Machine-learning estimates, not calculations

Bi2Se3(0001) covered by Ag5SbS4(110) was studied in surrogate r²SCAN+rVV10, where its work per unit area to separate the interface into two free surfaces equals 0.26 J m⁻².